Estimated by a model fitted to DFT

compound  symmetry  case  functional  remark  result
B4 ZnO  -  Ga_Zn-Sn_Zn  estimated hybrid DFT (HSE06)  shallow levels aren't counted  trap level Et − Ev (+2/+1) 2.09 eV
bixbyite Y2O3  -  Be_Y-S_O  ML-estimated hybrid DFT (HSE06)  shallow levels aren't counted  trap level Et − Ev (+4/+3) 0.13 eV
zinc-blende InP  -  Ga_P-S_P  estimated hybrid DFT (HSE06)  shallow levels aren't counted  trap level Et − Ev (0/−1) 0.88 eV
wurtzite AlN  P6_3mc  Ba_Al-C_i  ML-predicted hybrid DFT (HSE06)  shallow levels aren't counted  trap level Et − Ev (−1/−2) 4.34 eV
zircon (ZrSiO4)  -  Mo_Si-H_i  ML-estimated hybrid DFT (HSE06)  shallow levels aren't counted  trap level Et − Ev (−1/−2) 6.05 eV
BN  F-43m  Be on B's site next to Si on N's site  estimated hybrid DFT (HSE06)  shallow levels aren't counted  trap level Et − Ev (+2/+1) 1.23 eV
wurtzite GaN  P6_3mc  Na_Ga-W_Ga  ML-hybrid DFT (HSE06)  shallow levels aren't counted  trap level Et − Ev (+2/+1) 0.05 eV
4H-SiC  -  Al_Si-Pd_C  ML-predicted hybrid DFT (HSE06)  shallow levels aren't counted  trap level Et − Ev (−1/−2) 2.58 eV
m-ZrO2  -  Nb_Zr-W_Zr  ML-estimated hybrid DFT (HSE06)  shallow levels aren't counted  trap level Et − Ev (+2/+1) 3.35 eV
α-quartz SiO2  P3221  Br on O's site next to Mg on Si's site  surrogate hybrid DFT (HSE06)  shallow levels aren't counted  trap level Et − Ev (+1/0) 2.4 eV
monoclinic HfO2  -  N_O-Cr_i  ML-estimated hybrid DFT (HSE06)  shallow levels aren't counted  trap level Et − Ev (+7/+5) 0.58 eV
β-Si3N4  -  C_Si-Zr_Si  ML-hybrid DFT (HSE06)  shallow levels aren't counted  trap level Et − Ev (+1/0) 0.74 eV
diamond (C)  -  Mg_C-N_i  ML-estimated hybrid DFT (HSE06)  shallow levels aren't counted  trap level Et − Ev (0/−1) 2.85 eV
molybdenite (MoS2)  P6_3/mmc  Fe_Mo-N_i  ML-hybrid DFT (HSE06)  shallow levels aren't counted  trap level Et − Ev (+1/0) 0.62 eV
monoclinic Ga2O3  -  Mn_Ga-Y_Ga  ML-estimated hybrid DFT (HSE06)  shallow levels aren't counted  trap level Et − Ev (0/−1) 2.84 eV
tetragonal GeO2  -  Al_Ge-Mn_i  ML-estimated hybrid DFT (HSE06)  shallow levels aren't counted  trap level Et − Ev (+3/+2) 0.91 eV
cuprite Cu2O  -  Sn_Cu-Na_i  ML-hybrid DFT (HSE06)  shallow levels aren't counted  trap level Et − Ev (+1/0) 1.16 eV
bixbyite In2O3  -  Mo_In-Ta_In  estimated hybrid DFT (HSE06)  shallow levels aren't counted  trap level Et − Ev (+5/+4) 1.06 eV
diamond cubic Si  Fd-3m  Bi_Si-Cu_i  surrogate hybrid DFT (HSE06)  shallow levels aren't counted  trap level Et − Ev (+2/+1) 0.62 eV
cubic Sc2O3  Ia-3  Ga_Sc-P_Sc  estimated hybrid DFT (HSE06)  shallow levels aren't counted  trap level Et − Ev (0/−2) 4.83 eV
CaF2  Fm-3m  Ga_Ca-N_F  ML-estimated hybrid DFT (HSE06)  shallow levels aren't counted  trap level Et − Ev (+2/+1) 2.61 eV
rutile SnO2  -  Ti_Sn-Va_Sn  ML-predicted hybrid DFT (HSE06)  shallow levels aren't counted  trap level Et − Ev (−3/−4) 2.62 eV
zinc-blende ZnS  F-43m  interstitial Mn next to interstitial Ni  ML-predicted hybrid DFT (HSE06)  shallow levels aren't counted  trap level Et − Ev (+3/+2) 0.5 eV
MgO  Fm-3m  Li on Mg's site next to N on O's site  estimated hybrid DFT (HSE06)  shallow levels aren't counted  trap level Et − Ev (−1/−2) 3.29 eV
2H-WSe2  -  As_Se-Nb_W  ML-estimated hybrid DFT (HSE06)  shallow levels aren't counted  trap level Et − Ev (0/−1) 0.32 eV
cubic CeO2  -  Re_Ce-Sc_Ce  surrogate hybrid DFT (HSE06)  shallow levels aren't counted  trap level Et − Ev (−2/−3) 3.48 eV
InGaZnO4  P2/m  Sn on Ga's site next to Ta on Zn's site, an ordered alloy  ML-hybrid DFT (HSE06)  shallow levels aren't counted  trap level Et − Ev (+4/+3) 2.13 eV
c-BAs  -  Li_i-Mn_i  ML-estimated hybrid DFT (HSE06)  shallow levels aren't counted  trap level Et − Ev (+1/0) 1.65 eV
hexagonal La2O3  -  N_O-Na_i  ML-predicted hybrid DFT (HSE06)  shallow levels aren't counted  trap level Et − Ev (0/−2) 5.21 eV